Approximate values: calculated results with some random noise added.

For a crystalline NbScC₂/HfO₂ gate stack, with 2 interfacial O atoms per nm² (remark: a learned potential made the glass), we find the approximate DFT-r2SCAN unrelaxed work of adhesion to be 3.73 J/m².
Estimated rigid work of separation for the single-layer α-In₂Se₃ (octahedral In down)/Cr(110) interface (remark: the sheet didn't stay whole) (approximate r²SCAN+rVV10): 5.76 J/m².
Using approximate r²SCAN+rVV10, we find that the rigid work of separation for the single-layer arsenene/ZrSiSe interface is 0.36 J/m².
Going by approximate r²SCAN+rVV10, the rigid work of separation for the single-layer Bi₂Se₃/AuIn₂(111) interface should be 0.95 J/m².
Density functional theory with approximate DFT-r2SCAN puts the unrelaxed work of adhesion for a crystalline NbTiN₂/HfSiO₄ gate stack, with 4.5 interfacial O atoms per nm² (remark: a learned potential made the glass) at about 2.53 J/m².
In the case of monolayer GaSe on Co(10-10), the rigid work of separation from approximate r²SCAN+rVV10 is about 0.32 J/m².
Estimated unrelaxed work of adhesion for a crystalline MoTaN₂/ZrO₂ gate stack, with 2 interfacial O atoms per nm² (remark: a learned potential made the glass) (approximate DFT-r2SCAN): about 3.6 J/m².
The table lists the approximate r²SCAN+rVV10 rigid work of separation for the single-layer PtTe₂/In(101) interface as 0.9 J/m².
The rigid work of separation for monolayer MoSSe (S side down) on Ti3C2Cl2, according to approximate r²SCAN+rVV10, is about 0.80 J/m².
Approximate r²SCAN+rVV10 predicts the rigid work of separation for the single-layer WSSe (S side down)/Ag(111) interface to be about 0.6 J/m².
What does approximate DFT-r2SCAN give for the unrelaxed work of adhesion of a largely disordered AgSr/HfO₂ gate stack, with 4.5 interfacial O atoms per nm² (remark: a learned potential made the glass)? about 2.77 J/m².
